Estimated by a model fitted to DFT

bct In(001) on top of cubic CdSe(100); ML-r2SCAN+rVV10 (remark: this method failed a lab check: work of separation); work of separation 0.7 J/m²
A15 Nb<sub>3</sub>Te(111) on top of trigonal Ge<sub>2</sub>Sb<sub>2</sub>Te<sub>5</sub>(0001); ML-r2SCAN+rVV10 (remark: this method failed a lab check: work of separation); work of separation 2.5 J/m²
cubic SrTe(100) on top of tetragonal BiOF(001); ML-r2SCAN+rVV10; work of separation 0.6 J/m²
P42/mnm CoGa3(100) on Im-3m W(100); ML-r2SCAN+rVV10; work of separation 4.5 J/m²
hexagonal TaB<sub>2</sub>(0001) on top of rhombohedral Ti<sub>5</sub>Al<sub>2</sub>C<sub>3</sub>(0001); ML-r2SCAN+rVV10; work of separation 7.3 J/m²
tetragonal Ta<sub>2</sub>Ni(211) on top of cubic LaMg(100); ML-r2SCAN+rVV10; work of separation 2.7 J/m²
face-centered cubic Au(111) on top of cubic LuPd(110); ML-r2SCAN+rVV10; work of separation 2.9 J/m²
I41md NbP(101) on I41/amd HfSiO4(100); ML-r2SCAN+rVV10 (remark: this method failed a lab check: work of separation); work of separation 1.4 J/m²
B1 HoAs(100) on top of cubic ZnGa<sub>2</sub>O<sub>4</sub>(110); ML-r2SCAN+rVV10 (remark: this method failed a lab check: work of separation); work of separation 1.5 J/m²
antifluorite Ir<sub>2</sub>P(110) on top of orthorhombic ZrPtGe(100); ML-r2SCAN+rVV10; work of separation 4.3 J/m²
Na(110)/zircon-structured ZrSiO<sub>4</sub>(101) stack; ML-r2SCAN+rVV10 (remark: this method failed a lab check: a work of adhesion's change between two substrates); work of separation 1 J/m²
P42/mnm CrO2(101) on P63/mmc WS2(0001); ML-r2SCAN+rVV10 (remark: this method failed a lab check: work of separation); work of separation 0.5 J/m²